Estimated by a model fitted to DFT

Compound  Case  Method  Binding energy (positive if they attract) (As_Hf(-1) + Zr_Hf(0) → As_Hf–Zr_Hf(-1)) [eV]
m-HfO2  As–Zr defect pair (As_Hf–Zr_Hf)  surrogate HSE06 hybrid DFT  0.04